Q: What does ML-DFT (r2SCAN) give for trigonal La₃Nb₂O₁₂V (#165) (temperature: 300)?
A: The average lattice thermal conductivity κL at room temperature without isotope scattering (Boltzmann transport equation, r2SCAN) is 1.8 W/m-K.

Task: estimate the ML-r²SCAN+rVV10 result for 87Y₂O₃-10Al₂O₃-3La₂O₃ glass (mol%) (remark: a learned potential made the glass).
Answer: formation energy -3.8 eV atom⁻¹

Task: estimate the ML model of a dielectric-dependent hybrid with spin–orbit coupling result for a β-(In₀.₂₅Ga₀.₇₅)₂O₃/β-(Al₀.₂₅Ga₀.₇₅)₂O₃ heterostructure on β-Ga₂O₃(001) (remark: this method failed a lab check).
Answer: valence band offset (β-In₀.₅Ga₁.₅O₃ relative to β-Al₀.₅Ga₁.₅O₃) 0.1 eV

Q: What does ML-r²SCAN on a learned potential's paths give for V_Rh migration in tetragonal IrPt₂Rh₃ (#123) (path: the easiest)?
A: The migration energy is 1.9 eV.

Q: What does ML-r²SCAN+rVV10 give for a hexagonal Re (10-10)/hexagonal Dy (0001) stack (remark: this method failed a lab check)?
A: The ideal work of separation (W_sep) is 4.0 J/m^2.

Q: What does an ML model of a dielectric-dependent hybrid with spin–orbit coupling give for β-In0.5Ga1.5O3/β-Al0.25In0.5Ga1.25O3 on β-Al0.75Ga1.25O3(−201) (remark: this method failed a lab check)?
A: The valence band offset (β-In₀.₅Ga₁.₅O₃ relative to β-Al₀.₂₅In₀.₅Ga₁.₂₅O₃) is 0.0 eV.

Task: estimate the ML-DFT (r2SCAN) result for In₂AsP (110) covered by Ga.
Answer: energy per unit interface area 0.5 J/m^2

Task: estimate the ML-r²SCAN on a learned potential's paths result for Gaᵢ diffusion in hexagonal AuGa₂Th (#180) (path: the easiest).
Answer: migration energy 0.3 eV